# Properties predicted by machine learning for possibly hypothetical materials (not first-principles results)

When the Nb2CS2–monolayer MoSSe (S side down) interface is calculated with ML-r²SCAN+rVV10, the unrelaxed work of separation is 0.35 J/m².
When the TiN(110)–monolayer MoSSe (S side down) interface is calculated with ML-r²SCAN+rVV10, the unrelaxed work of separation is 1.40 J/m².
We ran ML-r²SCAN+rVV10 on the RuO2(110)–monolayer α-In2Se3 (octahedral In down) interface and found that its unrelaxed work of separation is 0.48 J/m².
When the Au(110)–monolayer GeS interface is calculated with ML-r²SCAN+rVV10, the unrelaxed work of separation is 1.08 J/m².